Predictions of a model fitted to DFT:

KNaTiCl6 (#15); ML-r2SCAN+U+rVV10; me*: 16 m₀
Li2Si2Se5 (Cmcm); ML-r2SCAN+rVV10; me*: 0.9 m₀
Na5NbFeCo4O13 (#170); ML-r2SCAN+U; me*: 7 m₀
Fr2AgInCl6 (#225); ML-r2SCAN+rVV10; me*: 0.3 m₀